Properties predicted by machine learning:

ML-r2SCAN run on La2Ga3Si4Ni2Ir12 (space group #12) finished: modulus of rigidity = 99 GPa